README: all listed values are machine-learned estimates of what the stated method would give and should not be cited as calculations or measurements. Some random noise has been added.

This section concerns an interstitial Cu atom placed at the Al-on-Si(110) interface (remark: an idealized interface), whose interfacial segregation energy in ML-predicted r2SCAN is -1.97 eV.
ML-predicted r2SCAN puts the relaxed separation work (lower of the values for leaving the impurity on the film or on the substrate) for Au(111) bonded to rock salt-type KCl(001) with B at an areal density of 3.4 nm^-2 in between (remark: not checked against measurements) at 0.20 J/m2.
ML-predicted HSE06 neutral complex binding energy for the S-on-N substitution adjacent to the Cl_i defect in wurtzite GaN: 2.3 eV.
The value we adopt for the ML-predicted r2SCAN relaxed work of separation of the CuAu(101)/Li3PO4(110) (lithiophosphate structure) junction incorporating 2.6 atoms/nm² of O (remark: not checked against measurements) is 0.32 J/m2.
Using ML-predicted r2SCAN, we find that the interface segregation energy (referenced to the dopant inside the semiconductor, negative if the best interface site attracts it) for interstitial Cu sitting between the Lu3Si5 film and the Ge(111) surface (remark: an idealized interface) is -1.4 eV.
ML-predicted HSE06 | one Cu atom in place of a host Zr atom with an interstitial Pd atom as its nearest neighbour in ZrSiO4 (I41/amd) | defect-pair binding energy (all species neutral, positive for attraction) | 6.2 eV
The ML-predicted HSE06 value of the complex binding energy (sum of the two neutral formation energies minus that of the neutral pair) for wurtzite AlN containing interstitial Na and interstitial Ta as nearest neighbours is about 1.31 eV.
Modelling the Pd(001)/HfO2(210) (polar orthorhombic hafnia structure) interface after the addition of 9.6e14 atoms/cm² of F (remark: this method failed a lab check: a work of adhesion's change between two substrates) with ML-predicted r2SCAN+rVV10, one finds that the work of separation is 1.4 J/m².
The short answer is that the ML-predicted r2SCAN interfacial work of separation for Cd(0001) on polar orthorhombic hafnia-type ZrO2(100) with a sheet density of 9.1e14 B atoms per cm² where the two meet (remark: not checked against measurements) is 0.2 J/m².
If ML-predicted HSE06 is used for substitutional Re on the Ga site as a nearest neighbour of the Au_In substitutional defect in In0.5Ga0.5As, with In and Ga in alternate (001) planes (the real alloy is mostly random) (remark: all defects neutral), the resulting pairwise binding energy is 0.14 eV.
According to ML-predicted HSE06, the complex binding energy (sum of the two neutral formation energies minus that of the neutral pair) for Ta occupying one Ge site and substitutional Sn on the Ge site on neighbouring sites in germanium equals 0.0 eV.
Entry for a pair of adjacent defects in silicon comprising a substitutional Pd atom and one Zr atom in place of a host Si atom: ML-predicted HSE06 neutral complex binding energy = 1.8 eV.
The table lists the ML-predicted HSE06 binding energy (neutral pair relative to its separate neutral parts, positive if bound) for the nearest-neighbour configuration of the Na-on-Hf substitution and one vanadium atom in an interstitial position in hafnon, HfSiO4 as 9.2 eV.
The ML-predicted r2SCAN data give the segregation energy per atom (most stable interface position minus a position inside the semiconductor) for a substitutional C atom at an interface site in the amorphous Al2O3/Si3Ge(001) stack (remark: an idealized interface; a learned potential made the glass) as -1.03 eV.
For a system consisting of a defect pair in CdTe with one Fe atom in place of a host Cd atom next to S on the Te sublattice, the ML-predicted HSE06 pairing energy (isolated neutral defects minus neutral pair, positive if bound) is 0.43 eV.
The ML-predicted r2SCAN result for the work of adhesion (energy per area to part the interface into relaxed surfaces, leaving the impurity where the energy is lower) of SrO(110) (rock salt structure) coated with Ir(111), with 8.0e14 atoms/cm² of Mg at the boundary (remark: not checked against measurements) is 1.5 J/m².
Note on the V_O defect next to the As_Ti substitutional defect in tetragonal SrTiO3: binding energy (separated minus paired, all defects neutral) with ML-predicted HSE06 is 1.21 eV.
The table lists the ML-predicted HSE06 incremental interstitial binding energy for an interstitial Zn atom trapped by a vacancy decorated with three N on adjacent substitutional sites in Si (remark: all defects neutral) as 3.0 eV.
